Machine-learning estimates, not calculations

estimated r²SCAN+rVV10 gives AgMg (110)/Ti-terminated Ti2AlC (0001) (remark: this method has passed no lab check, and failed one on pairs that react) a reversible work per unit area to separate the interface into two free surfaces of 3.15 J/m^2. estimated r²SCAN+rVV10 predicts that Pm-3n V3Si(100) on I41/a CaMoO4(101) (remark: this method failed a lab check: work of separation) has a work per unit area to separate the interface into two free surfaces of 1.73 J/m^2. estimated r²SCAN+rVV10 gives P6/mmm YCu5(10-10) on Cmcm SrSn(001) a work per unit area to separate the interface into two free surfaces of 1.64 J/m^2. estimated r²SCAN+rVV10 predicts that R-3m Bi4Se3(0001) on P63mc ZnS(10-10) [4H polytype] (remark: this method failed a lab check: work of separation) has a work per unit area to separate the interface into two free surfaces of 0.34 J/m^2. estimated r²SCAN+rVV10 gives Pm-3m MgPd(100) on Fm-3m Cu(110) a work per unit area to separate the interface into two free surfaces of 3.01 J/m^2. estimated r²SCAN+rVV10 gives the fcc Au (111)/SiO2 (100) (P4_12_12) interface (remark: this method failed a lab check: work of separation) a work per unit area to separate the interface into two free surfaces of 1.46 J/m^2. estimated r²SCAN+rVV10 predicts that the β-Mo2N (101)/cubic BaSnO3 (110) interface (remark: this method failed a lab check: work of separation) has a work per unit area to separate the interface into two free surfaces of 2.94 J/m^2. estimated r²SCAN+rVV10 gives the fluorite-type PtIn2 (111)/orthorhombic HfTe5 (010) interface a work per unit area to separate the interface into two free surfaces of 0.52 J/m^2. estimated r²SCAN+rVV10 predicts that the cubic FeCo (110)/β′-NbRu (110) interface has a work per unit area to separate the interface into two free surfaces of 4.85 J/m^2. estimated r²SCAN+rVV10 gives Fm-3m Al(111) on P63mc ZnS(10-10) [4H polytype] (remark: this method failed a lab check: work of separation) a work per unit area to separate the interface into two free surfaces of 0.77 J/m^2. estimated r²SCAN+rVV10 predicts that the tetragonal SrNb4O6 (001)/rhombohedral CsGeI3 (11-20) interface (remark: this method failed a lab check: work of separation) has a work per unit area to separate the interface into two free surfaces of 0.66 J/m^2. estimated r²SCAN+rVV10 predicts that P4/nmm ZrS(001) on R-3m RbSmO2(0001) (remark: this method failed a lab check: work of separation) has a work per unit area to separate the interface into two free surfaces of 0.21 J/m^2. estimated r²SCAN+rVV10 gives the marcasite-type CuSe2 (001)/tetragonal GeO2 (110) interface (remark: this method failed a lab check: work of separation) a work per unit area to separate the interface into two free surfaces of 0.86 J/m^2. estimated r²SCAN+rVV10 predicts that the orthorhombic antiperovskite Sr3SiO (010)/SiO2 (110) (I-42d) interface has a work per unit area to separate the interface into two free surfaces of 2.8 J/m^2. estimated r²SCAN+rVV10 gives the tetragonal V5Si3 (100)/tetragonal Ta4N5 (001) interface a work per unit area to separate the interface into two free surfaces of 3.59 J/m^2. estimated r²SCAN+rVV10 predicts that Fm-3m Au(111) on Pa-3 PdAs2(110) has a work per unit area to separate the interface into two free surfaces of 1.71 J/m^2. estimated r²SCAN+rVV10 gives the fcc Ag (110)/tetragonal Ba3TiS5 (001) interface (remark: this method failed a lab check: work of separation) a work per unit area to separate the interface into two free surfaces of 0.83 J/m^2. estimated r²SCAN+rVV10 predicts that the hexagonal SrAg5 (10-10)/monoclinic CaGa4O7 (100) interface (remark: this method failed a lab check: work of separation) has a work per unit area to separate the interface into two free surfaces of 2.16 J/m^2. estimated r²SCAN+rVV10 predicts that the MAX-phase Ti2GaN (0001)/rhombohedral RbErS2 (0001) interface (remark: this method failed a lab check: work of separation) has a work per unit area to separate the interface into two free surfaces of 0.39 J/m^2. estimated r²SCAN+rVV10 gives the trigonal BaMg2As2 (10-11)/cubic LaP (100) interface a work per unit area to separate the interface into two free surfaces of 1.03 J/m^2. estimated r²SCAN+rVV10 gives the TiSi2 (010) (Cmcm)/hexagonal TiB2 (10-12) interface a work per unit area to separate the interface into two free surfaces of 3.57 J/m^2. estimated r²SCAN+rVV10 predicts that the cubic TiN (100)/tetragonal LuPO4 (110) interface (remark: this method failed a lab check: work of separation) has a work per unit area to separate the interface into two free surfaces of 0.82 J/m^2. estimated r²SCAN+rVV10 gives Pnma BaCu2Se2(101) on P-421m BaS3(100) a work per unit area to separate the interface into two free surfaces of 1.12 J/m^2. estimated r²SCAN+rVV10 gives the orthorhombic Ca2Sn (100)/hexagonal BN (0001) interface a work per unit area to separate the interface into two free surfaces of 0.36 J/m^2. estimated r²SCAN+rVV10 predicts that Fm-3m Ca(111) on Fddd BaAu2P4(001) (remark: this method failed a lab check: work of separation) has a work per unit area to separate the interface into two free surfaces of 2.46 J/m^2. estimated r²SCAN+rVV10 gives the cubic ScAs (100)/orthorhombic RuP2 (101) interface (remark: this method failed a lab check: work of separation) a work per unit area to separate the interface into two free surfaces of 1.45 J/m^2. estimated r²SCAN+rVV10 predicts that the antifluorite Na2O (111)/scheelite-type SrZnF4 (112) interface has a work per unit area to separate the interface into two free surfaces of 0.63 J/m^2. estimated r²SCAN+rVV10 predicts that the hexagonal TaB2 (10-11)/hexagonal ZrNi3 (10-10) interface has a work per unit area to separate the interface into two free surfaces of 4.24 J/m^2. estimated r²SCAN+rVV10 predicts that P4/nmm CaHBr(001) on Fm-3m LiCl(100) has a work per unit area to separate the interface into two free surfaces of 0.19 J/m^2. estimated r²SCAN+rVV10 gives the hexagonal YB2 (10-11)/hexagonal BaAgP (10-10) interface (remark: this method failed a lab check: work of separation) a work per unit area to separate the interface into two free surfaces of 1.15 J/m^2. estimated r²SCAN+rVV10 gives the α-CdP2 (110)/monoclinic ScTaO4 (110) interface a work per unit area to separate the interface into two free surfaces of 0.69 J/m^2. estimated r²SCAN+rVV10 gives the CaFe2O4-type SrY2O4 (100)/rhombohedral KYS2 (0001) interface a work per unit area to separate the interface into two free surfaces of 0.92 J/m^2.